Predictions of a model fitted to DFT for possibly hypothetical materials.

At the ML-DFT (r2SCAN) level, WNi4 on BeTe(001) shows an interface energy of 1.35 J m⁻².
At the ML-DFT (r2SCAN) level, the OsO2/CdSe(10-10) contact shows an interface energy of 0.16 J m⁻².
According to ML-DFT (r2SCAN), the CoSn2/In2AsP(001) contact has an interface energy of 0.62 J m⁻².
At the ML-DFT (r2SCAN) level, the ScCo2/AlGaN2(0001) contact shows an interface energy of -0.08 J m⁻².
At the ML-DFT (r2SCAN) level, the TiZn2/AlGaN2(0001) contact shows an interface energy of -0.18 J m⁻².
At the ML-DFT (r2SCAN) level, the HfRh/CdZnTe2(001) contact shows an interface energy of 0.48 J m⁻².
According to ML-DFT (r2SCAN), the Ta/CdTe(001) contact has an interface energy of 0.72 J m⁻².
According to ML-DFT (r2SCAN), the Zr2Ga/AlAs(001) contact has an interface energy of 0.09 J m⁻².